A fitted model's guesses for known or invented materials:

Crystal, Symmetry, System, Method, Remark, Result
Cu3GaO3, Ccc2, "neutral Cu vacancy, Cu-rich", ML-r²SCAN, -, formation energy 0.22 eV
"LiZnP(110) [F-43m]/Ca(111) [Fm-3m], lattice match 2", -, -, ML-r²SCAN+rVV10, this method failed a lab check, work of separation 1.45 J/m²
Ir(111) [Fm-3m]/Rb2Te(110) [Fm-3m] interface, -, -, ML-r²SCAN+rVV10 with HSE06 band edges, this method failed a lab check, electron barrier 0.49 eV
B2 S5 Zn2, No. 160, T = 300 K, ML-r²SCAN+rVV10, -, isotopically pure lattice thermal conductivity 6.6 W/(m K)
PrNbO4(010) [C2/c]/CaMg2As2(10-11) [P-3m1], -, -, ML-r²SCAN+rVV10, this method failed a lab check, work of separation 0.70 J/m²
Au5 Sr3, No. 63, -, ML-r²SCAN, -, bulk modulus 54 GPa
Fe2 O8 W3, No. 54, -, "ML-HSE06, on the structure from r²SCAN", -, electronic permittivity 6.21
NdGa2(10-12) [P6/mmm]/Mo2C(111) [Pbcn], -, -, ML-r²SCAN+rVV10, this method failed a lab check, work of separation 3.41 J/m²